These calculated values have been blurred a little, so none is exact

HfO2 (Pca21), Sr on Hf's site next to a vacancy of O | approximate HSE06 | E_b (Sr_Hf²⁻ + V_O⁺ → (Sr_Hf-V_O)⁻, positive means attraction) 1.29 eV
HfZrO4 (Pc), Ga on Hf's site next to Ta on Hf's site, an ordered alloy | approximate HSE06 | E_b (Ga_Hf⁻ + Ta_Hf⁻ → (Ga_Hf-Ta_Hf)²⁻, positive means attraction) 0.24 eV
baddeleyite (zirconia), complex formed by substitutional Ta on the Zr site and a Zr monovacancy | approximate HSE06 (remark: the host may rearrange around Ta_Zr–v_Zr(+1); the host may rearrange around Ta_Zr–v_Zr(0)) | (+/0) defect level above the top of the valence band 1.91 eV
beta-gallium oxide (C2/m, #12), complex formed by substitutional Hf on the Ga site and substitutional Li on the Ga site | approximate HSE06 | E_b (E_F = E_v + E_g/2, positive means attraction) 1.22 eV
α-Al2O3 (R-3c), F on O's site next to Zr on Al's site | approximate HSE06 | (2+/+) defect level above the top of the valence band 5.44 eV
4H-silicon carbide, complex formed by substitutional Cl on the C site and substitutional P on the C site | approximate HSE06 | E_b (Cl_C²⁺ + P_C⁺ → (Cl_C-P_C)³⁺, positive means attraction) -0.87 eV
bixbyite indium oxide, complex formed by substitutional Hf on the In site and substitutional W on the In site | approximate HSE06 (remark: Hf_In–W_In(+4) may not be converged) | E_b (Hf_In⁺ + W_In³⁺ → (Hf_In-W_In)⁴⁺, positive means attraction) -0.49 eV
w-aluminum nitride, complex formed by substitutional O on the N site and a native N interstitial | approximate HSE06 | E_b (neutral defects, positive means attraction) 3.2 eV